strontium(111) on α-cristobalite-type silica(111) by ML-r2SCAN+rVV10 (remark: this method failed a lab check) → angle of contact 9 °
Pd30Zn4As (space group C2/m) by ML-DFT-r2SCAN → imaginary part of the interband dielectric function at 2 eV 18.5
Ca8In2Al (space group Imm2) by ML-DFT-r2SCAN → lowest plasmon energy 10.4 eV
PbRbClO6 (space group No. 182) by ML-DFT-r2SCAN → bandgap pressure coefficient αP 63 meV/GPa
CuMn2Ca2 (space group No. 71) by ML-DFT-r2SCAN → Debye velocity 2.90 km s⁻¹
Cu6InV2Rb3Cl16F8 (space group No. 2) by ML-r2SCAN+rVV10 shifted to the HSE06 gap → theoretical maximum power conversion efficiency of a 0.5 μm thick solar cell from direct absorption 16.0 %
V2SrNa2O7 (100) (space group No. 113), from the bulk band edges by ML-DFT-HSE06 → electron affinity (EA) 2.29 eV
Zn16TcSi15O48 (space group P1) by ML-r2SCAN shifted to the HSE06 gap → optical birefringence (λ → ∞) 0.033
Ga6ScAs3O18 (space group No. 2) by ML-r2SCAN shifted to the HSE06 gap → estimated absorption onset energy minus bandgap 0.292 eV
Co2ScP2 (space group No. 146) by ML-DFT-r2SCAN → root mean square (RMS) electron velocity on the Fermi surface 2.35 ×10⁵ m/s
C8H8BiBr3N4 (space group P-1) by ML-r2SCAN+rVV10 → estimated change in the smallest direct energy gap per unit volumetric strain 1.39 eV
Al0.5625Ga0.4375N/In0.0625Al0.9375N on GaN(0001) by ML-HSE06+SOC → estimated band gap of Al0.5625Ga0.4375N 4.22 eV
HgAg3Sr4 (space group No. 25) by ML-DFT-r2SCAN → Young's modulus E 35.1 GPa
NiGa5MnLaCa3 (space group No. 164) by ML-DFT-r2SCAN → lowest principal unscreened plasma frequency 2.19 eV
InTi3CN (space group No. 164) by ML-DFT-r2SCAN → σ_abs/V for a small spherical nanoparticle in water at λ = 400–700 nm 15.4 μm²/μm³
Sc3Th2Ca2B3C5 (space group No. 55) by ML-DFT-r2SCAN → reflectance dip wavelength 516 nm